Calculated results with some random noise added

| compound | symmetry | system | method | remark | result |
|---|---|---|---|---|---|
| wurtzite AlN | - | Si at a site normally held by Al in the first coordination shell of Ca substituting for Al | approximate HSE06 | - | neutral complex dissociation energy 5.38 eV |
| alpha-GaN | - | As substituting for N in the first coordination shell of one C atom in place of a host N atom | approximate HSE06 | - | binding energy when E_F lies at the conduction band's bottom -0.05 eV |
| fluorite CaF2 | - | missing fluorine atom beside the fluorine vacancy | approximate HSE06 | - | charge-conserving binding energy for v_F(0) + v_F(+1) → v_F–v_F(+1) 0.18 eV |
| 4H-SiC | - | substitutional P on the Si site in the first coordination shell of a single Be atom replacing Si | approximate HSE06 | - | binding energy (positive if they attract) (Fermi level at mid-gap) 1.2 eV |
| In0.5Ga0.5As, with In and Ga in alternate (001) planes (the real alloy is mostly random) | - | Be on Ga's site next to a vacancy of As | approximate HSE06 | - | binding energy (positive if they attract) (Be_Ga(-1) + v_As(+1) + 2 h⁺ → Be_Ga–v_As(+2)) 0.62 eV |
| crystalline InGaZnO4, with Ga and Zn ordered in rows | - | Si_Ga-Sn_Ga complex | approximate HSE06 | - | binding energy in the neutral charge state -0.19 eV |
| zinc-blende GaAs | - | substitutional Zn on the Ga site adjacent to In occupying one Ga site | approximate HSE06 | - | binding energy (attraction positive) for In_Ga(0) + Zn_Ga(-1) → In_Ga–Zn_Ga(-1) 0 eV |
| Ge-I | - | B_Ge-Sb_Ge pair | approximate HSE06 | - | E_B (neutral) 0.9 eV |
| cubic InP | F-43m | H atom at an interstitial site beside Si substituting for In | approximate HSE06 | - | binding energy (positive if they attract) (Si_In(+1) + H_i(-1) → Si_In–H_i(0)) 1.13 eV |
| Hf0.5Zr0.5O2 in hafnia's polar orthorhombic form, with Hf and Zr in alternate (001) planes | - | Al on Zr's site next to Ga on Hf's site | approximate HSE06 | the host may rearrange around Al_Zr–Ga_Hf(0) | binding energy (positive if they attract) (Al_Zr(0) + Ga_Hf(0) → Al_Zr–Ga_Hf(0)) 0.97 eV |
| β-Ga2O3 | - | C_O substitution paired with substitutional Li on the Ga sublattice | approximate HSE06 | C_O–Li_Ga(+4) has rearranged away from the named sites | binding energy (positive if they attract) (C_O(+4) + Li_Ga(0) → C_O–Li_Ga(+4)) 7.07 eV |
| α-Al2O3 | R-3c | substitutional Y on the Al site with substitutional La on the Al site as its nearest neighbour | approximate HSE06 | - | binding energy (positive if they attract) (La_Al(0) + Y_Al(0) + e⁻ → La_Al–Y_Al(-1)) 0.23 eV |
| HfSiO4 | I41/amd | Ti_Hf-Y_Hf complex | approximate HSE06 | - | binding energy with the Fermi level at the valence band's top 0.46 eV |
| zinc-blende GaSb | - | nearest-neighbor pair of a vacancy on the Ga site and Te replacing a Sb atom | approximate HSE06 | - | energy released by the reaction Te_Sb(+1) + v_Ga(-3) → Te_Sb–v_Ga(-2) 0.84 eV |
| zinc-blende AlAs | F-43m | single C atom replacing As and the C_As substitutional defect side by side | approximate HSE06 | - | binding energy for E_F pinned at the conduction band's bottom -0.46 eV |
| tetragonal rutile SnO2 | - | Al replacing a Sn atom beside Al on the Sn site | approximate HSE06 | - | fixed-charge binding energy (q = -2) -0.43 eV |